A fitted model's guesses for real and hypothetical materials (not simulated directly)

ML-r²SCAN predicts that the CaNi3As4Pd3 (001) surface in P4mm, No. 99 has a work function of 3.02 eV.
ML-HSE gives the (001) surface of LiY3ErTa9S20 in Pmc21 (from the bulk band edges) (remark: 4f levels left out) an ionization energy of 3.51 eV.